Machine-learning estimates, not calculations

When the Sn–Ag complex (Sn_Si–Ag_Si) in Si is calculated with estimated HSE, the binding energy (positive if they attract) (Ag_Si(0) + Sn_Si(0) → Ag_Si–Sn_Si(0)) is 0.29 eV. When the Na–Fe complex (Na_i–Fe_La) in rhombohedral perovskite AlLaO3 is calculated with estimated HSE (remark: shallow levels aren't counted), the transition level below conduction band (-1/-2) is 0.26 eV. We ran estimated HSE on the Te–Si complex (Te_O–Si_Hf) in HfO2 (Pca21, #29) (remark: shallow levels aren't counted) and found that its transition level above valence band (+6/+4) is 0.88 eV. We ran estimated r²SCAN on interstitial Ni diffusion in GaSb (charge state +2) and found that its migration barrier is 0.55 eV. When the Mg–In complex (Mg_Si–In_C) in 4H-CSi is calculated with ML-HSE, the binding energy (positive if they attract) (between neutral defects) is 2.74 eV. When the Ga–W complex (Ga_i–W_Ga) in GaN is calculated with ML-predicted HSE, the binding energy (positive if they attract) (between neutral defects) is 2.19 eV. When diffusion of the Si_As-Vac_As complex in As2GaIn (P-4m2, #115) (ordered zinc-blende, charge state 0) is calculated with ML-estimated r²SCAN, the migration barrier is 2.34 eV. When the N–vacancy complex (N_i–Vac_Zn) in OZn is calculated with ML-HSE (remark: shallow levels aren't counted), the transition level above valence band (0/-1) is 1.65 eV.